Estimates, from a fitted model

Yes — the room-temperature ML-estimated volume resistivity of Zn<sub>2</sub>Hf<sub>3</sub> is 78 μΩ·cm.